Estimates for ideal, clean interfaces

## Ti5Al2C3 (0001) [R-3m]/ZrB2 (10-11) [P6/mmm]
ML-r²SCAN+rVV10 results
separation work: 3.9 J m⁻²

## V (100) [Im-3m]/YbIn (110) [Pm-3m]
ML-r²SCAN+rVV10 results
separation work: 2.5 J m⁻²

## TiTc (110) [Pm-3m]/CuS (0001) [P6_3/mmc]
ML-r²SCAN+rVV10 results
separation work: 4 J m⁻²

## InTe (100) [Fm-3m]/LaGa2 (0001) [P6/mmm]
ML-r²SCAN+rVV10 results
separation work: 2 J m⁻²

## interface between Ru (0001) and Sc-terminated ScB2 (0001)
ML-r²SCAN+rVV10 results
remark: this method has passed no lab check, and failed one on pairs that react
ideal work of separation (W_sep): 4.6 J m⁻²

## P63mc MoN(10-10) on Cmcm AgCuS(010)
ML-r²SCAN+rVV10 results
remark: this method failed a lab check: work of separation
separation work: 1.9 J m⁻²

## Pnma Ni2Si(100) on Cmcm TiSi2(010)
ML-r²SCAN+rVV10 results
separation work: 4.5 J m⁻²

## MnIr (112) [P4/mmm]/Pt5Se4 (001) [P2_1/c]
ML-r²SCAN+rVV10 results
separation work: 2.5 J m⁻²